Estimated by a model fitted to DFT

Within ML-estimated r2SCAN meta-GGA, the vanadium–vacancy pair moving on the C sublattice in 3C-SiC (q = -1) is found to have a migration barrier of 4.8 eV. I atom at an interstitial site with charge +3 in bulk 2H-MoS2 was studied in ML-HSE06, where its migration barrier equals 1.23 eV. The Te_O–V_O complex with charge -2 in zircon, ZrSiO4 was studied in ML-estimated r2SCAN, where its diffusion barrier equals 4.47 eV. Cr in interstitial configuration carrying total charge +1 in fluorite CaF2 was studied in ML-estimated HSE06, where its rate-limiting migration barrier equals 1.9 eV.